Surrogate-model predictions (not first-principles results):

Formula; Theory; Remark; Band offset VBM(first layer) − VBM(second layer) [eV]
ZnSTe (Te content 31.25%)/In0.125Al0.875As0.5625Sb0.4375 heterojunction, coherently strained to (001)-oriented InP; ML-HSE06 with spin–orbit coupling; this method failed a lab check; -0.51